{"formula": "Ga3Ni6Ge3B", "sg": "No. 166", "xc": "ML-r2SCAN", "ωp [eV]": 4.74}
{"formula": "PbY2Si2Se8", "sg": "No. 9", "xc": "ML-HSE06", "estimated Eg [eV]": 2.63}
{"formula": "P4/mmm FePt(001) on I-42d SiO2(110)", "xc": "ML-r2SCAN+rVV10 with HSE06 band edges", "remark": "this method failed a lab check", "n-type Schottky barrier height [eV]": 3.10}
{"formula": "2L-GeS2", "xc": "ML-r2SCAN+rVV10", "remark": "this method failed a lab check", "work of separation [J m-2]": 0.243}